Estimated by a model fitted to DFT

Crystal, Method, Remark, Work of separation [J m-2]
hexagonal Ru (10-10) covered by orthorhombic YSi (111), surrogate r2SCAN+rVV10, -, 3.8
orthorhombic Cu2SnTe3 (010) covered by hexagonal Be (0001), surrogate r2SCAN+rVV10, -, 1
tetragonal Zr5Te4 (110) covered by rhombohedral Bi (0001), surrogate r2SCAN+rVV10, -, 0.5
cubic LuRh2 (100) covered by C15 HfMo2 (100), surrogate r2SCAN+rVV10, -, 6
P63/mmc Zr2InN(0001) on P63/mmc WS2(0001), surrogate r2SCAN+rVV10, this method failed a lab check: work of separation, 2.3
cubic SrHg (111) covered by tetragonal Fe2B (211), surrogate r2SCAN+rVV10, -, 1.9
cubic Na2S (110) covered by cubic YbHg (110), surrogate r2SCAN+rVV10, this method failed a lab check: work of separation, 0.9
rock-salt KH (100) covered by cubic NiAl (110), surrogate r2SCAN+rVV10, this method failed a lab check: work of separation, 0.5
cubic YB12 (111) covered by fluorite-type NiSi2 (110), surrogate r2SCAN+rVV10, -, 3
Fd-3m YRh2(110) on Fm-3m HfO2(110), surrogate r2SCAN+rVV10, this method failed a lab check: work of separation, 2.4
P63/mmc Ru(0001) on P63mc BeO(0001)A, surrogate r2SCAN+rVV10, this method failed a lab check: work of separation, 1.8
monoclinic BiVO4 (010) covered by trigonal Ag2BaS2 (0001), surrogate r2SCAN+rVV10, -, 0.6
hexagonal Ho (0001) covered by C15 PrMg2 (100), surrogate r2SCAN+rVV10, -, 2.2
cubic Rb2PbCl6 (111) covered by β-W (111), surrogate r2SCAN+rVV10, this method failed a lab check: work of separation, 2.8
skutterudite IrSb3 (110) covered by orthorhombic BaPd (010), surrogate r2SCAN+rVV10, this method failed a lab check: work of separation, 1.6
AuCu3-type TmIn3 (100) covered by cubic CoSi2 (111), surrogate r2SCAN+rVV10, -, 2.4
P63/mmc Mg(10-10) on Pm-3m TbHg(111), surrogate r2SCAN+rVV10, -, 1.7
tetragonal AlInP2 (100) [zincblende (110)] covered by ferroelectric orthorhombic ZrO2 (110), surrogate r2SCAN+rVV10, -, 1.7
antiperovskite Ti3InN (111) covered by B2 YAg (111), surrogate r2SCAN+rVV10, -, 2.5
Pn-3m Cu2O(110) on I-42m Cu2ZnGeS4(110), surrogate r2SCAN+rVV10, -, 1.2
orthorhombic BaSiN2 (010) covered by tetragonal Zr5Te4 (100), surrogate r2SCAN+rVV10, this method failed a lab check: work of separation, 0.3
tetragonal BaHI (001) covered by tetragonal Ca4Sb2O (001), surrogate r2SCAN+rVV10, -, 0.4
orthorhombic Ca2SnO4 (010) covered by orthorhombic Mg2SiO4 (100), surrogate r2SCAN+rVV10, -, 1.9
antifluorite Rh2P (100) covered by tetragonal BaNb4O6 (001), surrogate r2SCAN+rVV10, -, 2.4
Pm-3m ZrRh3(111) on R-3 CrBr3(0001), surrogate r2SCAN+rVV10, this method failed a lab check: work of separation, 0.7
hexagonal WB2 (0001) covered by cubic LuMg (100), surrogate r2SCAN+rVV10, -, 4.3
tetragonal MoSi2 (001) covered by orthorhombic BaPd (010), surrogate r2SCAN+rVV10, -, 1.6
Pb (001)/fluorite-type ThO2 (111) interface, surrogate r2SCAN+rVV10, this method failed a lab check: a work of adhesion's change between two substrates, 0.4
C2/c Ta2O5(100) on Pnma GdGaO3(110), surrogate r2SCAN+rVV10, -, 2.1
bcc Cs (110) covered by cubic Cu3Au (100), surrogate r2SCAN+rVV10, -, 1
P63/mmc Zr(0001) on Cmcm HfGe2(021), surrogate r2SCAN+rVV10, -, 3.3
TaN (10-11) [P-62m] covered by cubic MgAg (110), surrogate r2SCAN+rVV10, -, 2.2